Estimates from a network trained on simulations for materials that may not exist (not simulated directly):

Crystal	Functional	Remark	Unrelaxed work of separation [J/m²]
crystalline Ta3Al on Al2O3, interfacial oxygen 7 nm⁻²	ML-r2SCAN	a learned potential made the glass	1.87